Task: estimate the ML-r2SCAN+rVV10 with HSE06 band edges result for rhombohedral KLaO₂ (0001) deposited on tetragonal Cu₂CdSiTe₄ (001).
Answer: valence band offset ΔE_v (positive if lower in Cu₂CdSiTe₄) 0.19 eV

Q: What does ML-r2SCAN+rVV10 with HSE06 band edges give for monoclinic TiS₃ (101̄) deposited on cubic ZnFe₂O₄ (111)?
A: The valence band offset ΔE_v (positive if lower in ZnFe₂O₄) is 1.07 eV.

Task: estimate the ML-r2SCAN+rVV10 with HSE06 band edges result for R-3m LiCoO2(10-14) on I-42d CdGeAs2(100).
Answer: valence band offset ΔE_v (positive if lower in CdGeAs₂) -1.96 eV

Task: estimate the ML-r2SCAN+rVV10 with HSE06 band edges result for tetragonal AlInAs₂ (100) [zincblende (110)] deposited on tetragonal CuAlS₂ (110).
Answer: valence band offset ΔE_v (positive if lower in CuAlS₂) 0.84 eV

Task: estimate the ML-r2SCAN+rVV10 with HSE06 band edges result for tetragonal SrS₂ (100) deposited on TiO₂ (100) [P4₂/mnm].
Answer: valence band offset ΔE_v (positive if lower in TiO₂) 2.72 eV

Q: What does ML-r2SCAN+rVV10 with HSE06 band edges give for P-3m1 HfSe2(0001) on Fm-3m GeTe(111)?
A: The valence band offset ΔE_v (positive if lower in GeTe) is -1.03 eV.

Q: What does ML-r2SCAN+rVV10 with HSE06 band edges give for cubic GaSb (110) deposited on chalcopyrite CuInTe₂ (001)?
A: The valence band offset ΔE_v (positive if lower in CuInTe₂) is 0.18 eV.

Q: What does ML-r2SCAN+rVV10 with HSE06 band edges give for chalcopyrite CuBS₂ (110) deposited on cubic K₂Se (110)?
A: The valence band offset ΔE_v (positive if lower in K₂Se) is 0.31 eV.

Task: estimate the ML-r2SCAN+rVV10 with HSE06 band edges result for cubic Sc₄C₃ (110) deposited on tetragonal LaOF (100).
Answer: valence band offset ΔE_v (positive if lower in LaOF) 4.38 eV

Q: What does ML-r2SCAN+rVV10 with HSE06 band edges give for cubic Si (110) deposited on cubic BaSnO₃ (100)?
A: The valence band offset ΔE_v (positive if lower in BaSnO₃) is 2.57 eV.

Q: What does ML-r2SCAN+rVV10 with HSE06 band edges give for monoclinic InNbO₄ (010) deposited on antifluorite K₂Te (111)?
A: The valence band offset ΔE_v (positive if lower in K₂Te) is -2.10 eV.

Task: estimate the ML-r2SCAN+rVV10 with HSE06 band edges result for cubic SrTiO₃ (110) deposited on cuprite Cu₂O (111).
Answer: valence band offset ΔE_v (positive if lower in Cu₂O) -2.14 eV

Task: estimate the ML-r2SCAN+rVV10 with HSE06 band edges result for R-3m RbLaO2(0001) on R-3m LaCuO2(01-12).
Answer: valence band offset ΔE_v (positive if lower in LaCuO₂) 2.60 eV

Task: estimate the ML-r2SCAN+rVV10 with HSE06 band edges result for cubic Si (110) deposited on orthorhombic Rb₂S₃ (100).
Answer: valence band offset ΔE_v (positive if lower in Rb₂S₃) 0.59 eV

Q: What does ML-r2SCAN+rVV10 with HSE06 band edges give for ferroelectric orthorhombic ZrO₂ (210) deposited on trigonal SrMg₂N₂ (0001)?
A: The valence band offset ΔE_v (positive if lower in SrMg₂N₂) is -2.64 eV.

Q: What does ML-r2SCAN+rVV10 with HSE06 band edges give for cubic Rb₂O (100) deposited on monoclinic ZrS₃ (001)?
A: The valence band offset ΔE_v (positive if lower in ZrS₃) is 0.93 eV.

Q: What does ML-r2SCAN+rVV10 with HSE06 band edges give for cubic CsPbCl₃ (100) deposited on tetragonal Si₃Ge (112) [diamond structure (110)]?
A: The valence band offset ΔE_v (positive if lower in Si₃Ge) is -0.42 eV.

Task: estimate the ML-r2SCAN+rVV10 with HSE06 band edges result for monoclinic Li₃TaO₄ (201̄) deposited on rhombohedral RbTmO₂ (0001) (remark: 4f levels left out).
Answer: valence band offset ΔE_v (positive if lower in RbTmO₂) -4.92 eV

Q: What does ML-r2SCAN+rVV10 with HSE06 band edges give for triclinic HfZrO₄ (001) [baddeleyite (001)] deposited on cubic Rb₂TeCl₆ (100), coincidence cell 2?
A: The valence band offset ΔE_v (positive if lower in Rb₂TeCl₆) is -0.58 eV.

Q: What does ML-r2SCAN+rVV10 with HSE06 band edges give for cubic K₂Pt (111) deposited on orthorhombic Rb₂S₃ (110)?
A: The valence band offset ΔE_v (positive if lower in Rb₂S₃) is 0.89 eV.

Q: What does ML-r2SCAN+rVV10 with HSE06 band edges give for orthorhombic TlI (010) deposited on rhombohedral NaScO₂ (101̄4)?
A: The valence band offset ΔE_v (positive if lower in NaScO₂) is 1.14 eV.

Task: estimate the ML-r2SCAN+rVV10 with HSE06 band edges result for trigonal CaCd₂Sb₂ (0001) deposited on monoclinic As₂Se₃ (010).
Answer: valence band offset ΔE_v (positive if lower in As₂Se₃) 1.57 eV

Q: What does ML-r2SCAN+rVV10 with HSE06 band edges give for cubic CsCl (110) deposited on rhombohedral MoS₂ (0001)?
A: The valence band offset ΔE_v (positive if lower in MoS₂) is -1.10 eV.

Task: estimate the ML-r2SCAN+rVV10 with HSE06 band edges result for rhombohedral BaGeF₆ (101̄0) deposited on cubic GaP (110).
Answer: valence band offset ΔE_v (positive if lower in GaP) -5.70 eV

Q: What does ML-r2SCAN+rVV10 with HSE06 band edges give for trigonal MgBr₂ (0001) deposited on tetragonal CuBSe₂ (110)?
A: The valence band offset ΔE_v (positive if lower in CuBSe₂) is -2.38 eV.

Q: What does ML-r2SCAN+rVV10 with HSE06 band edges give for P41212 TeO2(110) on R-3m SnSb2Te4(0001)?
A: The valence band offset ΔE_v (positive if lower in SnSb₂Te₄) is -1.48 eV.

Task: estimate the ML-r2SCAN+rVV10 with HSE06 band edges result for Pnma YScO3(100) on F-43m TmNiSb(110), fit 2 (remark: 4f levels left out).
Answer: valence band offset ΔE_v (positive if lower in TmNiSb) -3.91 eV

Task: estimate the ML-r2SCAN+rVV10 with HSE06 band edges result for orthorhombic Li₂PdO₂ (001) deposited on tetragonal HgCdTe₂ (100) [zincblende (110)].
Answer: valence band offset ΔE_v (positive if lower in HgCdTe₂) -0.69 eV

Task: estimate the ML-r2SCAN+rVV10 with HSE06 band edges result for rhombohedral Bi₂Se₃ (0001) deposited on spinel MgSc₂S₄ (110).
Answer: valence band offset ΔE_v (positive if lower in MgSc₂S₄) 0.51 eV

Q: What does ML-r2SCAN+rVV10 with HSE06 band edges give for orthorhombic Ag₂O₃ (010) deposited on hexagonal WS₂ (0001)?
A: The valence band offset ΔE_v (positive if lower in WS₂) is -1.11 eV.

Q: What does ML-r2SCAN+rVV10 with HSE06 band edges give for F-43m GaP(110) on I-42d CuGaSe2(101)?
A: The valence band offset ΔE_v (positive if lower in CuGaSe₂) is -0.17 eV.

Q: What does ML-r2SCAN+rVV10 with HSE06 band edges give for NaCl-type LiH (100) deposited on tetragonal BaS₃ (100), coincidence cell 2?
A: The valence band offset ΔE_v (positive if lower in BaS₃) is 0.52 eV.